formula; space group; system; functional; vacuum work function [eV]
Zr3Si; P42/n; (100) surface; ML-r2SCAN+rVV10; 3.56
Ge2Se4V; R-3m; (0001) facet; ML-GGA-PBEsol; 5.19
NiPt4Sb3Sr2; P-4m2; (113) facet; ML-r²SCAN; 3.84
F24Ge4Hg9Sc2; P-3; (10-10) facet; ML-r2SCAN+D4; 4.66
CoNi2Sb6; P-31m; (10-10) surface; ML-r²SCAN; 4.59
Sc5Na2Te2; Cmce; (110) surface; ML-r²SCAN; 3.06
LaN3Si2; P-3m1; (0001) facet; ML-r²SCAN; 2.51
InNi2Pt9; P4/mmm; (102) facet; ML-r²SCAN; 5.07